Machine-learning estimates, not calculations

Compound  Symmetry  System  Method  Result
wurtzite GaN  P63mc  single Co interstitial directly beside Be at an interstitial site  ML-predicted HSE06  binding energy associated with Be_i(+2) + Co_i(+2) → Be_i–Co_i(+4) -1.44 eV
m-ZrO2  -  In on Zr's site next to Sc on Zr's site  ML-HSE06  energy released by the reaction In_Zr(0) + Sc_Zr(0) → In_Zr–Sc_Zr(0) 1.02 eV
silicon  -  Ru on Si's site next to interstitial H  ML-predicted HSE06  binding energy (positive if they attract) (Ru_Si(+1) + H_i(-1) → Ru_Si–H_i(0)) 1.65 eV
C  Fd-3m  vacancy of C next to interstitial Cl  surrogate HSE06  binding energy with the Fermi level at mid-gap 7.7 eV
anatase TiO2  -  complex of Cl replacing an O atom and a Hf atom occupying a Ti site  ML-predicted HSE06  binding energy (attraction positive) for Cl_O(+1) + Hf_Ti(0) → Cl_O–Hf_Ti(+1) -0.21 eV
zinc-blende GaAs  -  Sr in place of one Ga atom paired with a V_As vacancy  ML-HSE06  neutral-state association energy 2.39 eV
4H-SiC  -  1NN complex of a single K atom replacing Si with H at an interstitial site  ML-predicted HSE06  neutral-state association energy 3.75 eV
wurtzite AlN  -  Mn substituting for Al paired with a missing N atom  estimated HSE06  fixed-charge binding energy (q = +3) 0.35 eV
diamond-cubic Ge  Fd-3m  Si on Ge's site next to interstitial vanadium (V, which isn't a vacancy)  estimated HSE06  binding energy Eb for Si_Ge⁰ + vanadiumᵢ⁰ ⇌ (Si_Ge–vanadiumᵢ)⁰ (isolated defects minus complex) 0.13 eV
cubic ZnSe  -  nearest-neighbor pair of a vacancy on the selenium site and gallium replacing a selenium atom  ML-HSE06  charge-neutral pair binding energy 0.69 eV
c-BN  -  single C atom replacing N with W at a site normally held by B as its nearest neighbour  ML-HSE06  fixed-charge binding energy (q = +1) 2.46 eV
β-Si3N4  -  nearest-neighbor pair of a Sn atom occupying a Si site and Sn substituting for Si  ML-HSE06  binding energy of the neutral pair -0.18 eV
α-Al2O3  R-3c  P_O-Ti_Al pair  surrogate HSE06  fixed-charge binding energy for P_O(+5) + Ti_Al(+1) → P_O–Ti_Al(+6) -1.65 eV
polar orthorhombic HfO2  -  complex of fluorine at an oxygen site and substitutional tellurium on the oxygen sublattice  ML-predicted HSE06  pair binding energy at total charge +3 0.06 eV
zircon, ZrSiO4  -  nearest-neighbour pair of In on the Zr sublattice and Sc at a site normally held by Zr  ML-HSE06  binding energy (positive if they attract) (Fermi level at mid-gap) -0.31 eV
crystalline InGaZnO4, with Ga and Zn ordered in rows  -  Lu-on-Zn substitution immediately neighbouring one Mg atom in place of a host Zn atom  ML-predicted HSE06  Fermi-level-dependent binding energy at the conduction band's bottom 0.05 eV
zinc-blende SiGe  -  extra, interstitial Li atom beside a P atom occupying a Ge site, an ordered alloy  surrogate HSE06  energy gain upon P_Ge(+1) + Li_i(+1) → P_Ge–Li_i(+2) -0.43 eV
argutite (GeO2)  -  complex of fluorine replacing an oxygen atom and tin replacing a germanium atom  ML-estimated HSE06  binding energy at E_F = the valence band's top -0.04 eV
zinc-blende GaSb  -  nearest-neighbor pair of Mg on the Ga site and Be substituting for Ga  ML-HSE06  binding energy (positive if they attract) (Be_Ga(-1) + Mg_Ga(-1) → Be_Ga–Mg_Ga(-2)) -0.21 eV
β-Ga2O3  -  complex of calcium in place of one gallium atom and phosphorus at a gallium site  ML-HSE06  binding energy (positive if they attract) (Ca_Ga(-1) + P_Ga(+2) → Ca_Ga–P_Ga(+1)) 1.12 eV
rock-salt MgO  -  extra F atom between lattice sites next to an empty Mg lattice site  ML-HSE06  fixed-charge binding energy (q = -1) 2.58 eV
HfZrO4  Pc  nearest-neighbour configuration of Ti on the Hf sublattice and P on the O sublattice, an ordered alloy  ML-HSE06  binding energy (attraction positive) for P_O(+1) + Ti_Hf(0) → P_O–Ti_Hf(+1) 1.01 eV
alpha-quartz SiO2  P3221  complex of Lu substituting for Si and substitutional Zr on the Si sublattice  ML-estimated HSE06  binding energy of the pair in charge state -1 -0.15 eV
wurtzite ZnO  -  complex of interstitial lithium and a zinc interstitial  estimated HSE06  complex binding energy, Li_i(+1) + Zn_i(+2) → Li_i–Zn_i(+3) -0.82 eV